Estimated by a model fitted to DFT

Formula & Space group & Case & Method & Remark & Result \\
\hline
3C-SiC & No. 216 & (Ag_Si + H_i) complex & ML-estimated HSE06 hybrid DFT & - & binding energy (Ag_Si^- + H_i^+ → (Ag_Si–H_i)^0, positive if bound) 1.81 eV \\
theta-Al2O3 & C2/m & F on O's site next to Mo on Al's site & surrogate HSE06 hybrid DFT & shallow levels aren't counted & (2−/−) CTL above the VBM 6.06 eV \\
HfO2 & P21/c & W migration by the interstitial mechanism, monoclinic, charge +1 & estimated r2SCAN meta-GGA & - & migration barrier 2.94 eV \\